Machine-learning estimates, not calculations

Q: What does ML-estimated r2SCAN+rVV10 give for Fe2P-type Pd2Si(10-10) grown on monoclinic LuTaO4(11-1) (remark: this method failed a lab check: work of separation)?
A: The ideal work of separation (W_sep) is 0.85 J/m2.

Task: estimate the ML-estimated r2SCAN+rVV10 result for tetragonal Nb4O5(100) grown on rhombohedral PtTe(0001).
Answer: ideal work of separation (W_sep) 1.77 J/m2

Task: estimate the ML-estimated r2SCAN+rVV10 result for cubic CoSi2(110) grown on MgCu2-type HfMo2(110).
Answer: ideal work of separation (W_sep) 5.02 J/m2

Task: estimate the ML-estimated r2SCAN+rVV10 result for trigonal SiTe2(10-10) grown on hexagonal NiSb(0001).
Answer: ideal work of separation (W_sep) 2.39 J/m2

Task: estimate the ML-estimated r2SCAN+rVV10 result for Fd-3m LaRh2(111) on R-3m MgB9N(0001) (remark: this method failed a lab check: work of separation).
Answer: ideal work of separation (W_sep) 3.13 J/m2

Q: What does ML-estimated r2SCAN+rVV10 give for Fm-3m Cu(111) on I4/mmm NbPd3(001)?
A: The ideal work of separation (W_sep) is 3.84 J/m2.

Q: What does ML-estimated r2SCAN+rVV10 give for B2 NdHg(111) grown on orthorhombic WTe2(001)?
A: The ideal work of separation (W_sep) is 1.16 J/m2.

Task: estimate the ML-estimated r2SCAN+rVV10 result for R-3m CuAlO2(01-12) on Pm-3m CsPbCl3(100).
Answer: ideal work of separation (W_sep) 0.64 J/m2

Q: What does ML-estimated r2SCAN+rVV10 give for rock salt-structured CaO(110) with a Sr(001) overlayer (remark: this method failed a lab check: a work of adhesion's change between two substrates)?
A: The separation work is 1.1 J/m2.

Task: estimate the ML-estimated r2SCAN+rVV10 result for P63/mmc Nb2GaC(0001) on P63/mmc MoTe2(0001) (remark: this method failed a lab check: work of separation).
Answer: ideal work of separation (W_sep) 1.94 J/m2

Task: estimate the ML-estimated r2SCAN+rVV10 result for cubic LaRh2(110) grown on β-DyH2(110).
Answer: ideal work of separation (W_sep) 2.46 J/m2

Task: estimate the ML-estimated r2SCAN+rVV10 result for cubic Ca(100) grown on monoclinic Ba2TiO4(001) (remark: this method failed a lab check: work of separation).
Answer: ideal work of separation (W_sep) 0.87 J/m2

Task: estimate the ML-estimated r2SCAN+rVV10 result for rhombohedral KNdTe2(10-14) grown on anti-K2NiF4-type Ca4Bi2O(001).
Answer: ideal work of separation (W_sep) 0.79 J/m2

Q: What does ML-estimated r2SCAN+rVV10 give for cubic Nb3Ge(110) grown on rhombohedral LaAlO3(10-14) (remark: this method failed a lab check: work of separation)?
A: The ideal work of separation (W_sep) is 2.17 J/m2.

Q: What does ML-estimated r2SCAN+rVV10 give for Fm-3m KH(100) on P-4m2 HgCdTe2(001) [zincblende (100)]?
A: The ideal work of separation (W_sep) is 0.45 J/m2.

Q: What does ML-estimated r2SCAN+rVV10 give for P4/nmm SnO(001) on P4/nmm WO3(001)?
A: The ideal work of separation (W_sep) is 0.56 J/m2.